{"formula": "interface of SrTiO3 with La0.5Y0.5Al0.75Ga0.25O3 on a (001) PbTiO3 substrate", "xc": "an ML model of a dielectric-dependent hybrid+SOC", "remark": "this method failed a lab check", "conduction-band offset (La0.5Y0.5Al0.75Ga0.25O3 minus SrTiO3) [eV]": 2.89}